Estimates, from a fitted model

# ML-estimated volume per atom [Å³]; ML-estimated characteristic Debye temperature [K]; ML-estimated enthalpy of formation ΔH_f [eV per atom]; ML-estimated compression modulus [GPa]
FeGe4N6: 11.91 580 -0.22 177
K2NaFeC6O6: 15.35 340 -1.1 35.9
orthorhombic Tl2H6Mg2Ni (Pnma, No. 62): 13.00 240 -0.09 37.7
NaMg2HS2O7: 11.50 500 -2.1 55
Ca6Zr3Tl4S16Pb2: 24.6 240 -1.6 47.8
PrAs4NO12: 14.44 340 -1.7 55
RbHoS2H2O9: 13.24 320 -2.1 37.4
Ba(BiS2)2: 27.3 190 -0.9 31.0
Pt3As (platinum arsenide): 15.31 200 -0.24 213
Sr0.92Ba0.08Mg3Ru4O12: 10.65 520 -1.9 194
Sr4AgScO6 (strontium silver scandium oxide): 15.55 380 -2.9 106
LiAsH7NO4: 9.39 360 -1.0 22.1
Sr2Nb2C3 (strontium niobium carbide): 17.43 380 -0.42 103
KPrGeOs3O10: 12.76 390 -1.8 142
NaPH4O5: 9.88 420 -1.7 31.3
La0.9Ca0.1MnO3 (lanthanum calcium manganese oxide): 11.98 460 -3.0 137
Rb4Na2TeO6: 18.40 260 -1.7 40.0
Ce2Au5F21 (cerium gold fluoride): 15.79 160 -2.0 22.6
BaTl2O4 (barium thallium oxide): 15.74 250 -1.5 111
B2Hg3S6: 21.6 160 -0.31 23.0
Fe3Cu4H9C6O8: 11.34 320 -0.62 33.0
K2ZrHCl7: 26.2 190 -2.0 13.5
Ce2Hf4Cl2O11: 14.18 360 -3.6 122
Ag6Sn2Se7 (silver tin selenide): 25.5 150 -0.27 38.2